compound; symmetry; method; remark; result
Ca4NCl5; C2/m; ML-r2SCAN+rVV10; -; estimated Eg^dir 3.11 eV
AuMnO3; #11; ML-r2SCAN+U; -; relative change in magnetic moment per unit volumetric strain, (dM/M)/(dV/V) 0.18
ORaS8SrTe; #4; ML-r2SCAN+rVV10 and r2SCAN; -; maximum shear piezoelectric coefficient d 13.5 pC/N
In0.4375Ga0.5625As/GaP interface, coherently strained to (110)-oriented InP; -; ML-HSE06 + SOC; -; estimated energy gap of In0.4375Ga0.5625As 0.63 eV
defect chalcopyrite ZnAl2Se4(001) deposited on rock-salt MgO(100), fit 2; -; ML-r2SCAN+rVV10; -; shortest interatomic distance across the interface 1.88 Å
Sr2MgPt2Zn; Ibam; ML-r²SCAN; -; ε″(633 nm) 15.8
Ru2Ta; #8; ML-r²SCAN; -; plasma frequency along the direction where it is lowest 2.87 eV
Co(0001) on a NaTaO3(001) (orthorhombic perovskite type) substrate; -; ML-r2SCAN+rVV10; this method failed a lab check; contact angle (CA) 123 degrees